A machine-learned model estimated all of the following values to approximate the stated functional; they are not calculations or measurements. Some random noise has been added.

The entry for Au(111) in contact with C40-structured TaSi$_2$(10$\bar{1}$1) across an interface containing 1/3 ML of S (remark: this method has passed no lab check, and failed one on pairs that react) records the ML-estimated r2SCAN+rVV10 relaxed separation work as about 0.9 J/m2.
For Zn(0001) on orthorhombic perovskite-structured LaScO$_3$(100) with an amount of H equivalent to 1/4 ML trapped beneath the film (remark: not checked against measurements), the ML-estimated DFT (r2SCAN) relaxed work of separation (impurity left on the energetically preferred surface) is 0.74 J/m2.
For a system consisting of Fe2P-structured Pd$_2$Si(11$\bar{2}$1) covered first with F impurities at 8.5e14 cm⁻² and then with Ag(001) (remark: this method has passed no lab check, and failed one on pairs that react), the ML-estimated r2SCAN+rVV10 relaxed adhesion energy (work per area to split the interface, minimized over which surface keeps the impurity) is 0.6 J/m2.
Method: ML-estimated r2SCAN+rVV10; property: relaxed separation energy per unit area; structure: rhombohedral trifluoride-structured AlF$_3$(01$\bar{1}$2) coated with TiN(001), with a sheet density of 2.1e14 Ti atoms per cm² at the boundary (remark: this method failed a lab check: a work of adhesion's change between two substrates); value: 0.86 J/m2.
Estimated relaxed adhesion energy (work per area to split the interface, minimized over which surface keeps the impurity) for a film of Cu(111) on B-terminated aluminium diboride-structured ZrB$_2$(0001) with B at a coverage of 1/3 ML at the interface (remark: not checked against measurements) (ML-estimated DFT (r2SCAN)): 2.6 J/m2.
For the Au(001)/rock salt-structured MgO(001) boundary decorated with Mn at a coverage of 1/2 ML (remark: this method failed a lab check: a work of adhesion's change between two substrates), the relaxed adhesion energy (work per area to split the interface, minimized over which surface keeps the impurity) expected from ML-estimated r2SCAN+rVV10 is about 1.7 J/m2.
In the case of the Cu(111)/Al$_2$O$_3$(11$\bar{2}$0) (corundum type) boundary decorated with 1.2e15 O atoms per square centimetre (remark: not checked against measurements), the relaxed work of separation (cost per unit area of detaching the film, with the impurity on the more favourable face) from ML-estimated DFT (r2SCAN) is 0.84 J/m2.
Going by ML-estimated DFT (r2SCAN), the relaxed work of adhesion for an interface holding H at 0.29 monolayer coverage between Cr(110) and Ta-terminated TaN(0001) (tungsten carbide type) (remark: not checked against measurements) should be 5.3 J/m2.
